compound; functional; remark; E-modulus [GPa]
melt-quenched amorphous (SiO2)0.802(Al2O3)0.138(P2O5)0.06; ML-r2SCAN+rVV10; a learned potential made the glass; 70